Properties predicted by machine learning for possibly hypothetical materials (not calculations).

Calculations on tetragonal ZnInAgB2S6 (P42/mnm) with ML-r²SCAN yield an Eg (r2SCAN, no SOC) of 2.01 eV.

With ML-r²SCAN, we obtain for monoclinic RbNaYCl5 (C2/c) an Eg (r2SCAN, no SOC) of 5.45 eV.

With ML-r²SCAN, we obtain for rhombohedral Ge21H21BrSn (R3) an Eg (r2SCAN, no SOC) of 1.95 eV.

With ML-r²SCAN, we obtain for monoclinic Y(SeO4)F (C2/m) an Eg (r2SCAN, no SOC) of 5.09 eV.

Calculations on monoclinic C11H8SnCl2B (Cc) with ML-r²SCAN yield an Eg (r2SCAN, no SOC) of 2.61 eV.

Calculations on orthorhombic ordered Sr0.5Ca0.5Li5F7 (Cmcm) with ML-r²SCAN yield an Eg (r2SCAN, no SOC) of 8.12 eV.

Calculations on YCuZnSe3 (Cmcm) with ML-r²SCAN yield an Eg (r2SCAN, no SOC) of 1.33 eV.

Calculations on Sr12Ti3Hg2N18 (P21/c) with ML-r²SCAN yield an Eg (r2SCAN, no SOC) of 1.55 eV.